compound  symmetry  theory  predicted band gap [eV]
Na₂CdGeSe₄  No. 5  ML-HSE06  2.43
In2MoO5  Cmcm  ML-HSE06  1.49
Zr₃Ta₇Mn₃O₂₂  No. 65  ML-HSE06  0.96
Mg₄Hf₃GeO₁₂  No. 4  ML-HSE06  6.07
BaEu₂F₈  No. 12  ML-HSE06  5.07
CsZnPO₄  No. 4  ML-HSE06  5.93
Se₁₂H₁₁CdCl₂N₅O₃  No. 2  ML-HSE06  2.38
Ba₄Ca₂In₃Cl₁₅  No. 15  ML-HSE06  4.48
Zr₄GeP  No. 148  ML-HSE06  0.00
Sr₂Sn₂PaS₆  No. 12  ML-HSE06  2.07
NiRu₃As₆Ga₂  No. 10  ML-HSE06  0.00
MgAl₂GeP₄  No. 31  ML-HSE06  2.25
Ag₂GeTeS₂  No. 36  ML-HSE06+D3  1.46
C34H30N4S2  P-1  ML-HSE06  2.52
Cs2BiZn3Ag12  R-3m  ML-HSE06  0.00
HfRu₂Se₆  No. 58  ML-HSE06  0.95